Compound, Space group, System, Method, Remark, Result
amorphous Al0.9V0.1O1.6 on 4H-SiC, -, -, ML-r2SCAN with hybrid band edges, a learned potential made the glass; this method failed a lab check, barrier height for electrons going from the semiconductor to the insulator 0.50 eV
Fe3(OH)9·H2O, "P2_1, No. 4", -, ML-r2SCAN+U, -, B0 69 GPa
Cs2NaNiF6(001) surface, "C2/m, No. 12", from the bulk band edges, ML-DFT (r2SCAN), -, IP 5.01 eV
Ni4P2O9, P-3c1, -, ML-DFT (r2SCAN), -, "average lattice thermal conductivity κL at 300 K without isotope scattering (Boltzmann transport equation, r2SCAN) 8.2 W/(m·K)"
NiSi2(111)/monolayer InSe junction, -, -, ML-r2SCAN+rVV10 with HSE06 band edges, this method failed a lab check, ΦBn 0.48 eV
"non-crystalline phosphorus silicon lead oxide (Si/(P+Si+Pb) = 0.12, Pb/(P+Si+Pb) = 0.09)", -, -, ML-r2SCAN with HSE06's shift, a learned potential made the glass; this method failed a lab check, predicted Tauc gap 6.37 eV
TbCoSb, "F-43m, No. 216", -, ML-DFT (r2SCAN), -, B0 86 GPa
Mg3V3In9Ag, "Amm2, No. 38", -, ML-DFT (r2SCAN), -, E_form -0.07 eV/atom
Y2C on AlGaAs2(001), -, -, ML-r2SCAN with HSE06 band edges, this method failed a lab check, ΦBn 0.45 eV
Ti2Al4Fe5Co2NiIr2, P-4m2, -, ML-DFT (r2SCAN), -, bare plasma frequency ωpl 2.84 eV
BeScAlSnO6, "Pna2_1, No. 33", -, ML-DFT (r2SCAN), -, predicted electronic band gap 4.26 eV
Ba4Mg4SiTe7Se3, "P-1, No. 2", -, ML-r2SCAN+rVV10, -, shear modulus G 16.9 GPa
AgMg2BO4(101) surface, "I-42m, No. 121", -, ML-r2SCAN+rVV10, -, γ_surf 1.27 J/m²
Cd3Ni13O16, "Pmm2, No. 25", temperature: 300, ML-DFT (r2SCAN), -, "average lattice thermal conductivity κL at 300 K without isotope scattering (Boltzmann transport equation, r2SCAN) 8.6 W/(m·K)"
HfTa2W4(103) surface, "I4/mmm, No. 139", -, ML-DFT (r2SCAN), -, workfunction 4.18 eV
CdIn4Sb4Se, "R3m, No. 160", Sb-on-Se antisite defect (Sb_Se), ML-hybrid DFT (HSE06), further charges may be stable, (-1/0) thermodynamic transition level above the valence band edge 0.01 eV